Estimates, from a fitted model

For each compound: ML-estimated melting point T_m [K]; ML-estimated highest optical mode frequency [THz]; ML-estimated shear modulus [GPa]; ML-estimated bulk modulus [GPa]; ML-estimated modulus of elasticity [GPa]
Hg5As3O12F (space group P63/m) = 1000, 27.6, 21.5, 85, 58
MnO3 = 560, 28.9, 17.2, 26.4, 42.6
NiSSe2Te = 810, 10.5, 21.9, 40.5, 55
rubidium calcium tribromide = 970, 6.20, 9.3, 17.7, 23.3
PrMg3P3 = 1700, 10.4, 40.1, 61, 98
Cs6Sr3Sb4 = 1000, 3.89, 7.0, 15.8, 18.1
Cs3Ga3Sn2F16 = 800, 17.2, 16.2, 28.5, 40.7
KHgCl3 = 570, 8.37, 8.5, 20.9, 22.3
CsNbAl2O6 = 1700, 28.9, 45.7, 78, 121
PtC2 (space group Pa-3) = 1500, 36.6, 112, 226, 274
Eu5PBr10 = 1000, 6.77, 12.6, 26.4, 32.5
lithium aluminum disulfide = 1500, 14.0, 23.4, 50, 60
K2F5 = 470, 17.3, 8.0, 19.9, 21.4
ScSn3 (space group Pm-3m) = 1100, 5.10, 16.5, 60, 45.7
Ga3In2Se2 = 670, 6.68, 21.5, 44.2, 55
HfSrIn2Se6 = 1300, 7.27, 18.4, 35.1, 48.0
Zr3Si5 = 2100, 12.8, 102, 137, 246
Ir0.67Se1.9S0.1 = 1300, 9.42, 55, 98, 134
Ca5Dy2Sn2As8 = 1700, 7.55, 33.1, 56, 80
I7LuSn = 690, 5.60, 6.4, 11.0, 16.2
Sr0.05Ba0.95F2 = 1600, 8.31, 25.2, 57, 65
Rb4Y2CrO8 = 1400, 23.0, 27.2, 58, 72
hafnium(IV) bromide = 680, 7.79, 6.7, 11.7, 17.1
Cs2I2O4 = 760, 21.4, 9.1, 20.5, 24.6